I4/m Ti5Te4(110) on Pnma Cd2GeAs4(100) by ML-r²SCAN+rVV10 (remark: this method failed a lab check) → ideal work of separation (W_sep) 0.65 J/m²
P63/mmc Ti3Al(0001) on P63mc PbI2(0001) [4H polytype] by ML-r²SCAN+rVV10 (remark: this method failed a lab check) → ideal work of separation (W_sep) 1.13 J/m²
crystalline Y electrode on amorphous Al2O3 by ML-r²SCAN (remark: a learned potential made the glass) → ideal work of separation with unrelaxed surfaces 4.40 J/m²
Mg26.5Si10.2Ta7.5O36.3N19.5 glass by ML-r²SCAN (remark: a learned potential made the glass) → predicted electronic band gap taking tail states into account 2.98 eV
V3Ti electrode on amorphous ZrO2 by ML-r²SCAN (remark: a learned potential made the glass) → ideal work of separation with unrelaxed surfaces 4.22 J/m²
Cmcm ScGe(010) on Fdd2 TiP2S6(100) by ML-r²SCAN+rVV10 with HSE06 band edges (remark: this method failed a lab check) → electron injection barrier 0.54 eV
Ga2CuLaSi in Imm2 by ML-r²SCAN → formation energy -0.55 eV per atom
InZn4Mg in F-43m by ML-GGA-PBEsol → predicted band-gap energy 0.00 eV
WIr3 on Si(110) by ML-r²SCAN → interfacial energy 0.16 J/m²
Al3Cd on amorphous Al2O3 with 4.5 O/nm² between them by ML-r²SCAN (remark: a learned potential made the glass) → ideal work of separation with unrelaxed surfaces 2.69 J/m²
ZnAuBaSr in Amm2 by ML-r²SCAN → bulk modulus K 27.7 GPa
Sr3Cr4O12 in Im-3 by ML-r²SCAN+U → plasma energy 1.52 eV